Machine-learning estimates for real and hypothetical materials:

With ML-r²SCAN+rVV10, we obtain for Bi5Be2Sr5 [C2/m, #12] an imaginary dielectric function ε_2(633 nm) of 10.2. Calculations on Sn3NiSr [Cmmm, #65] with ML-DFT-r2SCAN yield an imaginary dielectric function ε_2(633 nm) of 18.1.